ML estimates for known or invented materials (not calculations)

Calculations on monolayer MoSSe (S side down) on NbSe2 with ML-r2SCAN+rVV10 yield an unrelaxed W_sep of 0.3 J/m^2.
With ML-r²SCAN, we obtain for Zr₂GeO₆ in Pna2₁ a me* of 2.6 m₀.
Calculations on a-Ga₂₃Ge₇Se₆₂Te₈ with ML-r2SCAN+D3 (remark: a learned potential made the glass) yield an estimated band gap excluding tail states of 1.5 eV.
With ML-PBEsol, we obtain for Sc2NbN3 in P-3m1 a shear modulus of 180 GPa.
With ML-r2SCAN, quasi-harmonic to first order, we obtain for Sc₆Ru₁₈Ge₁₁ in Cmmm a direction-averaged linear expansion coefficient αL(300 K) computed with the r2SCAN functional of 8 ×10⁻⁶ K⁻¹.
With ML-r2SCAN+rVV10 with HSE06 band edges, we obtain for the NbN(100)–single-layer MoSe₂ interface (remark: this method failed a lab check) an n-type Schottky barrier height of 0.3 eV.
Calculations on interstitial Li in CuGeAsS in R3m with ML-HSE06 (remark: further charges may be stable) yield a (+1/0) thermodynamic transition level above the valence band edge of 0.4 eV.
With ML-r2SCAN and HSE06, we obtain for La2Cu(SO3)4 in P21/c an εs of 9.
With ML-r2SCAN and r2SCAN+rVV10, we obtain for Ba3OSe2 in P-3m1 an optical dielectric constant of 4.7.
Calculations on Ba2PtBi6 in P-3m1 with ML-r2SCAN+rVV10 yield a bulk modulus K of 48 GPa.
Calculations on N on Mn's site in Mn12Co2P12N24O13 in P21 with ML-HSE06 (remark: further charges may be stable) yield a (+1/0) thermodynamic transition level above the valence band edge of 0.5 eV.
With ML-r2SCAN+rVV10 with HSE06 band edges, we obtain for Pbca HfO2(001) on P63/mmc MoSe2(0001), fit 2 a valence band offset Ev(film) − Ev(substrate) of -3.4 eV.
With ML-r2SCAN+rVV10, we obtain for AgMg(110) on a BaO-terminated cubic perovskite-structured BaTiO₃(001) substrate (remark: this method failed a lab check) an interfacial cleavage energy of 0.6 J/m^2.
Calculations on monolayer ZrS3 on Cu(111) with ML-r2SCAN+rVV10 yield an unrelaxed W_sep of 1.5 J/m^2.
Calculations on Np₂AlSn₂Bi₂Se₄Cl₁₃ in P2₁/c with ML-r2SCAN+rVV10 yield a hole mass of 7 m₀.
With ML-HSE06, we obtain for double perovskite La₂MgIrO₆ an optical dielectric constant of 5.0.